Learned estimates of DFT results for known or invented materials (not calculations)

When Li2ScPuSe4 (Fdd2) (at 300 K) is calculated with ML-r2SCAN+rVV10, the isotopically pure κ_ph is 1.93 W/mK.
When AtCl (Cmcm) is calculated with ML-r2SCAN and r2SCAN+rVV10, the high-frequency relative permittivity is 5.82.
We ran an ML model of a dielectric-dependent hybrid with spin–orbit coupling on the β-Al₀.₇₅Ga₁.₂₅O₃/β-Al₁.₅Ga₀.₅O₃ heterojunction, coherently strained to (2̄01)-oriented β-AlGaO₃ (remark: this method failed a lab check) and found that its conduction-band offset (second layer minus the first layer) is 0.67 eV.
We ran ML-HSE06 with spin–orbit coupling on AlAs0.25P0.75/In0.375Al0.625P on Zn0.875Cd0.125Se(001) (remark: this method failed a lab check) and found that its valence-band offset (first layer minus the second layer) is 0.02 eV.
We ran ML-r²SCAN on crystalline IrPt on amorphous SiO2 (remark: a learned potential made the glass) and found that its unrelaxed W_sep is 0.46 J/m^2.
We ran ML-r²SCAN on a (001)-oriented surface of Cs4 Fe1 Ga3 S8 (P1) and found that its ionisation energy is 4.15 eV.
We ran ML-r2SCAN+rVV10 on a (310)-oriented surface of Cs2 F7 K1 Si1 (P4/mbm) (from the bulk band edges) and found that its ionisation energy is 6.53 eV.
We ran ML-HSE06 with spin-orbit coupling where it matters, averaged at 300 K on ordered SrSe₀.₂Te₀.₈ (Cmc2₁) (carriers: holes) and found that its ⟨m_h*⟩ (HSE06) is 0.70 m0.
When strontium hydroxide iodide (P2₁) is calculated with ML-r2SCAN+rVV10 (remark: without LO-TO splitting), the top zone-centre optical mode is 3671 cm⁻¹.
When AlN (0001) with a W overlayer is calculated with ML-r²SCAN, the interfacial energy is 3.39 J/m^2.
We ran ML-r2SCAN+rVV10 with HSE06 band edges on 1L α-In₂Se₃ (octahedral In down) supported on TaN (100) (remark: this method failed a lab check) and found that its Schottky barrier height for electrons is -0.29 eV.
When O6 Sc2 W1 (Cm) is calculated with ML-r²SCAN, the average linear thermal expansion coefficient at 300 K is 5.7 10⁻⁶/K.
When amorphous Al52Si23P18Ca7 oxide is calculated with ML-r2SCAN+rVV10 (remark: a learned potential made the glass), the ΔE_form is -3.01 eV per atom.
When a (013)-oriented surface of As8 Sn1 Y2 Zn7 (P2₁/c) (from the bulk band edges) is calculated with ML-r²SCAN, the ionisation energy is 4.52 eV.
We ran ML-r²SCAN on Ni14GaSi (C2/c) and found that its estimated band gap is 0.00 eV.
When Pd(111) on B-ended ScB2(0001) (aluminium diboride structure) is calculated with ML-r2SCAN+rVV10 (remark: this method failed a lab check), the interfacial work of separation is 4.81 J/m^2.